Estimates for ideal, clean interfaces

| Compound | Theory | Remark | Result |
|---|---|---|---|
| rhombohedral Bi (01-12) grown on tetragonal Si3Ge (112) [diamond structure (110)] | surrogate r2SCAN+rVV10 | this method failed a lab check: work of separation | separation work 1.3 J/m2 |
| A15 Cr3Si (100) grown on rhombohedral NaScO2 (10-14) | surrogate r2SCAN+rVV10 | this method failed a lab check: work of separation | separation work 1.5 J/m2 |
| hexagonal NbN (10-10) grown on tetragonal PbTiO3 (210) | surrogate r2SCAN+rVV10 | this method failed a lab check: work of separation | separation work 1.1 J/m2 |
| tetragonal Mo5Si3 (100) grown on bcc Li (100) | surrogate r2SCAN+rVV10 | - | separation work 2.3 J/m2 |
| marcasite-type CuSe2 (010) grown on cubic ScSe (100) | surrogate r2SCAN+rVV10 | - | separation work 1.8 J/m2 |
| hexagonal Ti (10-10) grown on rhombohedral Ni3C (01-12) | surrogate r2SCAN+rVV10 | - | separation work 5.4 J/m2 |
| fcc Ni (100) grown on rock-salt NdTe (100) | surrogate r2SCAN+rVV10 | - | separation work 2.5 J/m2 |
| C2/m TiO(20-1) on I-42d CdSnAs2(110) | surrogate r2SCAN+rVV10 | this method failed a lab check: work of separation | separation work 1.8 J/m2 |
| rhombohedral B6P (01-12) grown on cubic GaAs (110) | surrogate r2SCAN+rVV10 | - | separation work 1.7 J/m2 |
| tetragonal MnAl (001) grown on hexagonal LaSeF (10-12) | surrogate r2SCAN+rVV10 | this method failed a lab check: work of separation | separation work 1.3 J/m2 |
| rhombohedral PdCoO2 (01-12) grown on tetragonal ZnSiAs2 (101) | surrogate r2SCAN+rVV10 | this method failed a lab check: work of separation | separation work 0.7 J/m2 |
| Ni (111) in contact with B-terminated MoB2 (0001) (rhombohedral MoB2 structure) | surrogate r2SCAN+rVV10 | this method has passed no lab check, and failed one on pairs that react | ideal work of separation (W_sep) 4.5 J/m2 |
| rutile IrO2 (110) grown on cubic Ir3Ge7 (100) | surrogate r2SCAN+rVV10 | - | separation work 2.6 J/m2 |
| α-Ti3SiC2 (0001) grown on L12 NbRh3 (111) | surrogate r2SCAN+rVV10 | - | separation work 5.1 J/m2 |
| CaFe2O4-type SrY2O4 (001) grown on monoclinic XeF4 (10-2) | surrogate r2SCAN+rVV10 | - | separation work 1.4 J/m2 |
| hcp Os (10-11) grown on rhombohedral Ni3C (01-12) | surrogate r2SCAN+rVV10 | - | separation work 5 J/m2 |
| P6422 TaSi2(0001) on Fd-3m LaRh2(111) | surrogate r2SCAN+rVV10 | - | separation work 3.3 J/m2 |
| orthorhombic Cu2GeTe3 (010) grown on monoclinic ZrS3 (001) | surrogate r2SCAN+rVV10 | this method failed a lab check: work of separation | separation work 0.2 J/m2 |
| orthorhombic PtSi (100) grown on cubic ErSb (100) | surrogate r2SCAN+rVV10 | - | separation work 1.7 J/m2 |
| hexagonal Tm (0001) grown on hexagonal Re (0001) | surrogate r2SCAN+rVV10 | - | separation work 4 J/m2 |
| Immm Nb3B4(001) on P21/m ZrTe3(001) | surrogate r2SCAN+rVV10 | - | separation work 2.1 J/m2 |
| cubic HfRu (111) grown on cubic MgPd (110) | surrogate r2SCAN+rVV10 | - | separation work 3.1 J/m2 |
| cubic BaMoO3 (100) grown on rock-salt TbAs (100) | surrogate r2SCAN+rVV10 | - | separation work 2.5 J/m2 |
| Pnnm OsAs2(101) on F-43m ZnTe(100) | surrogate r2SCAN+rVV10 | - | separation work 1.2 J/m2 |
| cubic SrS (100) grown on orthorhombic BaCu2Se2 (100) | surrogate r2SCAN+rVV10 | - | separation work 1 J/m2 |
| cubic LaSb (100) grown on orthorhombic IrSi (101) | surrogate r2SCAN+rVV10 | - | separation work 1.7 J/m2 |
| rock-salt NdTe (100) grown on rock-salt NaH (100) | surrogate r2SCAN+rVV10 | this method failed a lab check: work of separation | separation work 0.4 J/m2 |
| Cmcm ScGe(010) on Cmcm ZrSi2(021) | surrogate r2SCAN+rVV10 | - | separation work 2 J/m2 |
| cubic YMg (100) grown on orthorhombic Sc2Se3 (001) | surrogate r2SCAN+rVV10 | this method failed a lab check: work of separation | separation work 1.7 J/m2 |
| chalcopyrite CuBS2 (101) grown on trirutile MgSb2O6 (001) | surrogate r2SCAN+rVV10 | - | separation work 1.2 J/m2 |
| C15 YPt2 (100) grown on cubic Ir3Ge7 (100) | surrogate r2SCAN+rVV10 | - | separation work 2.6 J/m2 |
| tetragonal CoPt (101) grown on cubic AlAs (111)A | surrogate r2SCAN+rVV10 | this method failed a lab check: work of separation | separation work 1.9 J/m2 |